These calculated values have been blurred a little, so none is exact

We ran approximate HSE06 on the aluminum-nitrogen pair (AlY–NO) in cubic Y₂O₃ in Ia3̄ and found that its binding energy (positive if they attract) (Al_Y(0) + N_O(+2) → Al_Y–N_O(+2)) is 2.03 eV. When the aluminum-nitrogen pair (AlSi–NO) in Hf1 O4 Si1 in I4₁/amd is calculated with approximate HSE06, the binding energy (positive if they attract) (between neutral defects) is 1.46 eV. When the aluminum-scandium pair (AlHf–ScHf) in monoclinic HfO₂ is calculated with approximate HSE06, the binding energy (positive if they attract) (Al_Hf(-1) + Sc_Hf(-1) → Al_Hf–Sc_Hf(-2)) is -0.04 eV. We ran approximate HSE06 on the fluorine-fluorine pair (Fᵢ–Fᵢ) in bixbyite In₂O₃ (remark: F_i–F_i can rearrange into a lower defect; F_i can rearrange into a lower defect) and found that its binding energy (positive if they attract) (F_i(-1) + F_i(0) → F_i–F_i(-1)) is 0.58 eV. We ran approximate HSE06 on an oxygen divacancy (VO–VO) in hexagonal GeO₂ and found that its binding energy (positive if they attract) (between neutral defects) is 0.65 eV. We ran approximate HSE06 on the hafnium-phosphorus pair (HfSi–PSi) in alpha-quartz SiO₂ and found that its binding energy (positive if they attract) (between neutral defects) is 0.32 eV. When the zinc-beryllium pair (Zn_Ga–Beᵢ) in wurtzite GaN is calculated with approximate HSE06, the binding energy (positive if they attract) (between neutral defects) is 4.28 eV. We ran approximate HSE06 on the indium-fluorine pair (In_Ge–Fᵢ) in α-Ge and found that its binding energy (positive if they attract) (between neutral defects) is 0.73 eV. When C on O's site next to La on Al's site in alpha-Al2O3 in R-3c is calculated with approximate HSE06 (remark: C_O–La_Al(+6) may not be converged; the host may rearrange around C_O–La_Al(+6); C_O(+6) may not be converged), the binding energy (positive if they attract) (C_O(+6) + La_Al(0) → C_O–La_Al(+6)) is 2.5 eV. When an oxygen divacancy (VO–VO) in hexagonal La₂O₃ in P3̄m1 is calculated with approximate HSE06, the binding energy (positive if they attract) (v_O(+1) + v_O(+2) → v_O–v_O(+3)) is -0.37 eV. We ran approximate HSE06 on Hf on In's site next to Sn on In's site in InGaZnO4 in P2/m (an ordered alloy) and found that its binding energy (positive if they attract) (Fermi level at mid-gap) is 0.15 eV. We ran approximate HSE06 on O on S's site next to W on Mo's site in 2H-MoS2 in P63/mmc and found that its binding energy (positive if they attract) (Fermi level at the conduction band's bottom) is -0.01 eV. When the gallium-indium pair (GaSn–InSn) in rutile SnO₂ in P4₂/mnm is calculated with approximate HSE06 (remark: the host may rearrange around Ga_Sn–In_Sn(0)), the binding energy (positive if they attract) (Fermi level at the valence band's top) is 0.26 eV. We ran approximate HSE06 on the sulfur-vacancy pair (SO–VO) in zincite (ZnO) and found that its binding energy (positive if they attract) (between neutral defects) is -0.13 eV. We ran approximate HSE06 on La on Zr's site next to Y on Zr's site in monoclinic ZrO2 in P21/c and found that its binding energy (positive if they attract) (between neutral defects) is 0.63 eV. We ran approximate HSE06 on S on P's site next to Te on P's site in zinc-blende GaP in F-43m (remark: the host may rearrange around S_P–Te_P(0)) and found that its binding energy (positive if they attract) (between neutral defects) is 1.07 eV. We ran approximate HSE06 on the indium-chromium pair (In_Si–Crᵢ) in diamond cubic Si in Fd3̄m and found that its binding energy (positive if they attract) (In_Si(0) + Cr_i(+1) → In_Si–Cr_i(+1)) is 0.91 eV. We ran approximate HSE06 on the nitrogen-tellurium pair (NAs–TeAs) in cubic GaAs and found that its binding energy (positive if they attract) (Fermi level at the conduction band's bottom) is 0.23 eV. We ran approximate HSE06 on the arsenic-hydrogen pair (As_Si–Hᵢ) in 4H-SiC and found that its binding energy (positive if they attract) (between neutral defects) is 2.01 eV. When Hf on Al's site next to Sc on Al's site in wurtzite AlN in P63mc is calculated with approximate HSE06, the binding energy (positive if they attract) (Hf_Al(+1) + Sc_Al(0) → Hf_Al–Sc_Al(+1)) is -0.03 eV. We ran approximate HSE06 on a vacancy of Ca next to interstitial F in CaF2 in Fm-3m (remark: the host may rearrange around v_Ca–F_i(+1); the host may rearrange around v_Ca(+1); a lower state of v_Ca(+1) may be missing) and found that its binding energy (positive if they attract) (v_Ca(+1) + F_i(0) → v_Ca–F_i(+1)) is 0.99 eV. We ran approximate HSE06 on the phosphorus-antimony pair (PGe–SbSi) in zincblende SiGe (ordered alloy phase) (remark: P_Ge–Sb_Si(+2) can rearrange into a lower defect) and found that its binding energy (positive if they attract) (P_Ge(+1) + Sb_Si(+1) → P_Ge–Sb_Si(+2)) is -0.18 eV. We ran approximate HSE06 on a gallium–oxygen divacancy (VGa–VO) in β-Ga₂O₃ (remark: v_Ga–v_O can rearrange into a lower defect; the host may rearrange around v_Ga(-2); v_Ga can rearrange into a lower defect) and found that its binding energy (positive if they attract) (v_Ga(-2) + v_O(+2) → v_Ga–v_O(0)) is 3.19 eV.